# ML estimates for known or invented materials (not simulated directly)

Within an ML model of the study of a defect (r2SCAN, against HSE06's band edges, with one trapped carrier's self-interaction removed), Al on Ge's site in Mg2GeS4 (space group Pnma) (remark: further charges may be stable) is found to have a defect's formation energy in mid-gap, under the growth that favours it of 0.07 eV.
Within ML-r2SCAN, the (01-12) surface of ZnIn (space group R-3m) is found to have an adsorption energy of F by r2SCAN of -0.78 eV.
Within ML-r2SCAN, Sr2Ni6AuSb (space group P1, triclinic) is found to have an estimated band gap of 0.00 eV.
Within ML-HSE06 on a learned potential's paths, N_i diffusion in LuBN2 (space group Pmc21, orthorhombic) (path: the easiest) is found to have a migration barrier of 1.06 eV.
Mg3Ta2O8 (space group C2/c) was studied in ML-r2SCAN, where its electronic permittivity equals 3.43.
Within an ML model of the study of adsorption in HSE06+D4 (starting from r2SCAN's structures), the (01-14) surface of Ba6SnS5 (space group P-3m1) is found to have an adsorption energy of H by HSE06+D4 of -0.21 eV.
Within ML-r2SCAN, Sr2Mg2PaNbN6 (space group Pmn21, orthorhombic) is found to have an estimated band gap of 2.40 eV.
Cs4Zn7Sn6Sb10 (space group R3m) was studied in ML-r2SCAN, where its mean lattice thermal conductivity with one isotope of each element at 300 K by the Boltzmann equation in r2SCAN equals 0.89 W/(m K).